Estimates for ideal, clean interfaces

Calculations on cubic ZrRu(111) on orthorhombic CoAsS(010) with ML-estimated r²SCAN+rVV10 (remark: this method failed a lab check: work of separation) yield an ideal work of separation (W_sep) of 2.84 J/m².
Calculations on orthorhombic AuSn4(110) on tetragonal BAsO4(100) with ML-estimated r²SCAN+rVV10 (remark: this method failed a lab check: work of separation) yield an ideal work of separation (W_sep) of 0.41 J/m².
With ML-estimated r²SCAN+rVV10, we obtain for the Si-terminated Ti3SiC2(0001) (312 MAX structure)–Zr(0001) interface (remark: this method has passed no lab check, and failed one on pairs that react) a separation work of 4.36 J/m².
With ML-estimated r²SCAN+rVV10, we obtain for tetragonal TaMoN(001) on orthorhombic PtSi(011) an ideal work of separation (W_sep) of 1.82 J/m².
With ML-estimated r²SCAN+rVV10, we obtain for cubic LaSn3(110) on cubic Ge(110) (remark: this method failed a lab check: work of separation) an ideal work of separation (W_sep) of 1.58 J/m².
With ML-estimated r²SCAN+rVV10, we obtain for rhombohedral Sb(01-15) on orthorhombic W2C(010) an ideal work of separation (W_sep) of 2.53 J/m².
With ML-estimated r²SCAN+rVV10, we obtain for cubic Na(110) on orthorhombic TiGe2(010) an ideal work of separation (W_sep) of 1.12 J/m².
Calculations on cubic Au(111) on rhombohedral B13C2(0001) with ML-estimated r²SCAN+rVV10 yield an ideal work of separation (W_sep) of 2.64 J/m².
With ML-estimated r²SCAN+rVV10, we obtain for AgMg(110) on B-ended ScB2(0001) (aluminium diboride structure) (remark: this method has passed no lab check, and failed one on pairs that react) a separation work of 3.24 J/m².
With ML-estimated r²SCAN+rVV10, we obtain for cubic YSe(100) on cubic ThRh3(111) an ideal work of separation (W_sep) of 2.25 J/m².
With ML-estimated r²SCAN+rVV10, we obtain for I4/mmm TiGa3(001) on Fm-3m HoTe(100) an ideal work of separation (W_sep) of 1.6 J/m².
Calculations on Pnma NiSi(001) on Fm-3m Ir(110) with ML-estimated r²SCAN+rVV10 yield an ideal work of separation (W_sep) of 4.85 J/m².